ML estimates for materials that may not exist:

We ran ML-DFT (r2SCAN) on Ba$_3$WN$_4$ (space group Pmn2$_1$) and found that its electron density of states mass is 1.51 m_e.
We ran ML-r2SCAN+U on CaCo3V2O8(OH)2 (space group R-3m) and found that its electron density of states mass is 9.6 m_e.
We ran ML-DFT (r2SCAN) on BaPuO$_4$ (space group R$\bar{3}$m) and found that its electron density of states mass is 5.5 m_e.
When C$_{26}$H$_{34}$Br$_4$V$_2$ (space group P$\bar{1}$) is calculated with ML-r2SCAN+rVV10, the electron density of states mass is 13.3 m_e.
We ran ML-DFT (r2SCAN) on Ba$_6$Sc$_2$Al$_4$O$_{15}$ (space group P2/c) and found that its electron density of states mass is 0.95 m_e.
We ran ML-DFT (r2SCAN) on SrScSn4N7 (space group P63mc) and found that its electron density of states mass is 0.190 m_e.
We ran ML-r2SCAN+U+rVV10 on ZnRe$_2$O$_8$ (space group C2/m) and found that its electron density of states mass is 4.1 m_e.
We ran ML-r2SCAN+rVV10 on C$_{24}$H$_{16}$ZnTi$_2$N$_4$S$_6$Sb$_2$ (space group P$\bar{1}$) and found that its electron density of states mass is 9.2 m_e.
We ran ML-r2SCAN+U on NiHfO$_3$ (space group Pna2$_1$) and found that its electron density of states mass is 16.8 m_e.
We ran ML-DFT (r2SCAN) on GdBiCu$_2$O$_2$Se$_2$ (space group Pnma) and found that its electron density of states mass is 0.52 m_e.
When BiCu$_4$O$_3$ (space group Cc) is calculated with ML-r2SCAN+U, the electron density of states mass is 2.9 m_e.
We ran ML-DFT (r2SCAN) on La$_3$CoTlS$_7$ (space group P6$_3$) and found that its electron density of states mass is 6.6 m_e.